Compound	Space group	System	Method	Remark	Result
Bi2InSe4Cl	C2/m	(20-3) surface	ML-r2SCAN+rVV10	-	E_surf 0.36 J m⁻²
AlZnGa₁₂Sb₄As₄	Cmmm, orthorhombic	-	ML-DFT-r2SCAN	-	enthalpy of formation -0.17 eV/atom
SrF₂(111) (fluorite structure)–Al(111) interface	-	-	ML-r2SCAN+rVV10	this method failed a lab check	W_sep 0.40 J m⁻²
PrCrWO₆	Pna2₁, orthorhombic	-	ML-DFT-r2SCAN	-	modulus of rigidity (G) 95 GPa